Calculated results with some random noise added

Compound  Case  Functional  E(0/-) - E_VBM [eV]
monoclinic hafnia  tantalum atom occupying a hafnium lattice site adjacent to a strontium atom occupying a hafnium lattice site  approximate HSE06 hybrid DFT  0.98